Surrogate-model predictions

{"formula": "tantalum disilicide (10-11) on a LaMg3(111) substrate", "xc": "surrogate r2SCAN+rVV10", "work of separation [J/m²]": 2.8}
{"formula": "tantalum dioxide (110) on a NaTmS2(0001) substrate", "xc": "surrogate r2SCAN+rVV10", "remark": "this method failed a lab check: work of separation", "work of separation [J/m²]": 0.5}
{"formula": "molybdenum phosphide (10-11) on a magnesium telluride (10-10) substrate", "xc": "surrogate r2SCAN+rVV10", "remark": "this method failed a lab check: work of separation", "work of separation [J/m²]": 1.23}
{"formula": "orthorhombic strontium zirconate (001) on a zinc selenide (110) substrate", "xc": "surrogate r2SCAN+rVV10", "work of separation [J/m²]": 1.04}
{"formula": "osmium diboride (110)/titanium aluminide (101) interface", "xc": "surrogate r2SCAN+rVV10", "remark": "this method has passed no lab check, and failed one on pairs that react", "work of separation [J/m²]": 4.27}
{"formula": "Pa-3 PdSb2(100) on I41/amd WB(001)", "xc": "surrogate r2SCAN+rVV10", "work of separation [J/m²]": 1.76}
{"formula": "rhenium(0001) on a terbium(0001) substrate", "xc": "surrogate r2SCAN+rVV10", "work of separation [J/m²]": 3.68}
{"formula": "ZrNi3(0001) on a PrMg2(100) substrate", "xc": "surrogate r2SCAN+rVV10", "work of separation [J/m²]": 2.86}
{"formula": "discandium carbide (0001) on a SrPd5(10-10) substrate", "xc": "surrogate r2SCAN+rVV10", "work of separation [J/m²]": 4.2}
{"formula": "yttrium platinum antimonide (100) on a bismuth dioxide (11-1) substrate", "xc": "surrogate r2SCAN+rVV10", "work of separation [J/m²]": 2.44}
{"formula": "Pm-3m YPt3(110) on Fddd TiSi2(001)", "xc": "surrogate r2SCAN+rVV10", "work of separation [J/m²]": 4.67}
{"formula": "FeCo(110) on a titanium(10-11) substrate", "xc": "surrogate r2SCAN+rVV10", "work of separation [J/m²]": 5.08}
{"formula": "magnesium chloride (0001) on an YCuO2(11-20) substrate", "xc": "surrogate r2SCAN+rVV10", "work of separation [J/m²]": 0.35}
{"formula": "RbTmO2(10-14) on a copper germanium sulfide (010) substrate", "xc": "surrogate r2SCAN+rVV10", "work of separation [J/m²]": 0.82}
{"formula": "CoO-terminated PtCoO2(01−11)/AgMg(110) interface", "xc": "surrogate r2SCAN+rVV10", "remark": "this method has passed no lab check, and failed one on pairs that react", "work of separation [J/m²]": 2.31}
{"formula": "lead(110) on a Ba2ZnSb2(010) substrate", "xc": "surrogate r2SCAN+rVV10", "remark": "this method failed a lab check: work of separation", "work of separation [J/m²]": 0.69}